Estimates for ideal, clean interfaces

compound & theory & remark & work of separation [J/m²] \\
\hline
hexagonal Hf$_{2}$S (0001) grown on orthorhombic AuSn$_{4}$ (001) & ML-predicted r²SCAN+rVV10 & - & 3.02 \\
B-terminated VB$_{2}$ (0001) (aluminium diboride structure) covered by Pb (001) & ML-predicted r²SCAN+rVV10 & this method has passed no lab check, and failed one on pairs that react & 1.55 \\